Crystal; Theory; Unrelaxed work of separation W_sep [J/m²]
monolayer SnSe on a Ca₂N electrode; ML-r²SCAN+rVV10; 2.29